Q: What does ML-r²SCAN+rVV10 give for Pd(111) on Al2O3(100) (β-gallia structure) (remark: this method failed a lab check)?
A: The interfacial work of adhesion (bounded above by 2γ of the metal) is 0.79 J m-2.

Q: What does ML-r²SCAN+rVV10 give for the BeO(11−20) (wurtzite type)/Pb(001) interface (remark: this method failed a lab check)?
A: The interfacial work of adhesion (bounded above by 2γ of the metal) is 0.305 J m-2.

Q: What does ML-r²SCAN+rVV10 give for the Ti-terminated TiB₂(0001) (aluminium diboride type)/Li(110) interface (remark: this method failed a lab check)?
A: The interfacial work of adhesion (bounded above by 2γ of the metal) is 1.10 J m-2.

Task: estimate the ML-r²SCAN+rVV10 result for Ta(110) on Ta2B(101) (CuAl2 structure) (remark: this method failed a lab check).
Answer: interfacial work of adhesion (bounded above by 2γ of the metal) 4.89 J m-2

Q: What does ML-r²SCAN+rVV10 give for In(101) on TiAl-ended Ti3AlN(001) (antiperovskite structure) (remark: this method failed a lab check)?
A: The interfacial work of adhesion (bounded above by 2γ of the metal) is 1.01 J m-2.

Task: estimate the ML-r²SCAN+rVV10 result for the TaB(101) (CrB type)/In(101) interface (remark: this method failed a lab check).
Answer: interfacial work of adhesion (bounded above by 2γ of the metal) 1.02 J m-2

Task: estimate the ML-r²SCAN+rVV10 result for W(110) on TaSi2(0001) (C40 structure) (remark: this method failed a lab check).
Answer: interfacial work of adhesion (bounded above by 2γ of the metal) 5.4 J m-2

Q: What does ML-r²SCAN+rVV10 give for the Sn-terminated Ti₂SnC(0001) (211 MAX type)/Pb(111) interface (remark: this method failed a lab check)?
A: The interfacial work of adhesion (bounded above by 2γ of the metal) is 0.93 J m-2.

Q: What does ML-r²SCAN+rVV10 give for Sr(001) on OsO2(110) (rutile structure) (remark: this method failed a lab check)?
A: The interfacial work of adhesion (bounded above by 2γ of the metal) is 0.90 J m-2.

Task: estimate the ML-r²SCAN+rVV10 result for Rh(111) on WSi2(001) (molybdenum disilicide structure) (remark: this method failed a lab check).
Answer: interfacial work of adhesion (bounded above by 2γ of the metal) 5.2 J m-2

Q: What does ML-r²SCAN+rVV10 give for Pd(111) on Ti-ended Ti2SnC(0001) (211 MAX structure) (remark: this method failed a lab check)?
A: The interfacial work of adhesion (bounded above by 2γ of the metal) is 3.62 J m-2.

Q: What does ML-r²SCAN+rVV10 give for the Zr-terminated SrZrO₃(101) (orthorhombic perovskite type)/Tl(0001) interface (remark: this method failed a lab check)?
A: The interfacial work of adhesion (bounded above by 2γ of the metal) is 0.64 J m-2.